Surrogate-model predictions

Crystal	Functional	Remark	Ideal work of separation [J/m²]
cubic La (111) grown on orthorhombic NiGe (001)	ML-estimated r2SCAN+rVV10	-	2.87
anti-ThCr2Si2-type Gd2BiO2 (001) grown on tetragonal CaHI (001)	ML-estimated r2SCAN+rVV10	this method failed a lab check: work of separation	0.78
orthorhombic Ru5Si3 (010) grown on hexagonal MoN (10-11)	ML-estimated r2SCAN+rVV10	-	3.54
cubic RuAl (110) grown on cubic Cs2SnCl6 (110)	ML-estimated r2SCAN+rVV10	this method failed a lab check: work of separation	0.7